Compound, Symmetry, Theory, Incompressibility [GPa]
orthorhombic Er24Al24FeNi7Ge16, #65, ML-GGA-PBEsol, 96
monoclinic YBiO2, #12, ML-r²SCAN, 94
tetragonal Mg4SbPt5, #123, ML-r²SCAN, 131
trigonal Ra2GeHS3, #164, ML-r²SCAN, 34.1
monoclinic NdLuMgTiO6, #14, ML-r2SCAN+rVV10, 180
CsLi10MgGeSb3O16, P-1, ML-r2SCAN+rVV10, 85
tetragonal Cs4HfGe3, #140, ML-r²SCAN, 14.8
trigonal Mg2Ti2GaAu7, #157, ML-r²SCAN, 121
triclinic Zn3Ta14S24, #1, ML-GGA-PBEsol, 101
rhombohedral La4Tb3B15O33, #167, ML-r2SCAN+U, 116
Co2VIn, P4/mmm, ML-r²SCAN, 155
monoclinic Li6Sn2S7, #15, ML-r²SCAN, 30.7
tetragonal GePW4, #111, ML-r²SCAN, 263
trigonal Li3AmSb2, #164, ML-r²SCAN, 38.9
monoclinic Cs4In3AlSn2P8, #5, ML-r2SCAN+rVV10, 32.2
rhombohedral Sc8CTe3Se3, #166, ML-r²SCAN, 74